Machine-learning estimates, not calculations

fcc Co(111) on Bi2O2Se(112); ML-estimated r2SCAN+rVV10 (remark: this method failed a lab check: work of separation); W_sep 1.5 J/m2
Mo2GaC(0001) on PdSe2(001); ML-estimated r2SCAN+rVV10 (remark: this method failed a lab check: work of separation); W_sep 3.1 J/m2
YZn(110) on tetragonal BaTiO3(110); ML-estimated r2SCAN+rVV10 (remark: this method failed a lab check: work of separation); W_sep 1.9 J/m2
Pm-3m BaZrO3(100) on P4/nmm NaMgAs(001); ML-estimated r2SCAN+rVV10; W_sep 1.6 J/m2